At the ML-r2SCAN+rVV10 level, AgSb3Te6 in #8 shows a largest principal plasma frequency of 2.55 eV.

According to ML-r²SCAN, TiFeN2 in I-42d has a largest principal plasma frequency of 1.93 eV.

At the ML-r2SCAN+rVV10 level, Y8AsBi4Se3 in #166 shows a largest principal plasma frequency of 3.67 eV.

According to ML-r²SCAN, BaSi2 in P6/mmm has a largest principal plasma frequency of 6.46 eV.

According to ML-r²SCAN, NbTi2GaC in #14 has a largest principal plasma frequency of 2.92 eV.

At the ML-r²SCAN level, Ca2Au3AlGe4 in #115 shows a largest principal plasma frequency of 4.99 eV.

According to ML-r²SCAN, MoLi3In2 in #123 has a largest principal plasma frequency of 5.57 eV.

According to ML-r²SCAN, Ca2MgRu in P4/mmm has a largest principal plasma frequency of 4.93 eV.

According to ML-r²SCAN, BaPd4Au8 in #139 has a largest principal plasma frequency of 4.61 eV.

At the ML-r²SCAN level, Sr2Mn15Mo2 in #166 shows a largest principal plasma frequency of 1.45 eV.

According to ML-r²SCAN, Hf10ScFe2Co5 in #63 has a largest principal plasma frequency of 2.87 eV.

At the ML-r²SCAN level, In5Ga5Bi in P-6m2 shows a largest principal plasma frequency of 5.95 eV.

At the ML-r²SCAN level, Sr2Dy4VPd5Pt2 in #147 shows a largest principal plasma frequency of 2.71 eV.

At the ML-r2SCAN+rVV10 level, BaAg2CrSe4 in #23 shows a largest principal plasma frequency of 0.66 eV.

According to ML-r²SCAN, Re3Ni2IrGa3 in #189 has a largest principal plasma frequency of 3.76 eV.

According to ML-r²SCAN, Hf4PdCo in #97 has a largest principal plasma frequency of 2.58 eV.

At the ML-r²SCAN level, FeCu3Au2 in #65 shows a largest principal plasma frequency of 5.46 eV.

According to ML-r²SCAN, Cu4Ir4In in #139 has a largest principal plasma frequency of 4.77 eV.

According to ML-r²SCAN, Ba2ZnTi5 in Cmcm has a largest principal plasma frequency of 2.05 eV.

According to ML-r²SCAN, CaCu2Si in #14 has a largest principal plasma frequency of 3.39 eV.

According to ML-r²SCAN, MnSi3Ge3Pt in #25 has a largest principal plasma frequency of 2.92 eV.

At the ML-r2SCAN+rVV10 level, Na4Ce3MnSe8 in R-3m shows a largest principal plasma frequency of 0.39 eV.

At the ML-r²SCAN level, MgZrGa3Si3Sn in #71 shows a largest principal plasma frequency of 5.43 eV.

According to ML-r²SCAN, La2TaPt4S3 in #8 has a largest principal plasma frequency of 2.65 eV.

According to ML-r²SCAN, Ca2MgIn9Cu6Au3 in I4/mmm has a largest principal plasma frequency of 5.80 eV.

According to ML-r²SCAN, MoCo3 in #59 has a largest principal plasma frequency of 2.89 eV.

At the ML-r²SCAN level, Rh2TiNb in Cmcm shows a largest principal plasma frequency of 4.69 eV.

According to ML-r²SCAN, Ca2IrGa2 in #12 has a largest principal plasma frequency of 4.29 eV.

According to ML-r²SCAN, ZnHf2Sr in R3m has a largest principal plasma frequency of 3.31 eV.

According to ML-r²SCAN, Ti2VCr5B2 in #127 has a largest principal plasma frequency of 4.05 eV.

At the ML-r²SCAN level, V2Rh5Pt5 in C2/m shows a largest principal plasma frequency of 3.98 eV.

According to ML-r²SCAN, Y3Zr5Al7Cu3Rh in #115 has a largest principal plasma frequency of 2.50 eV.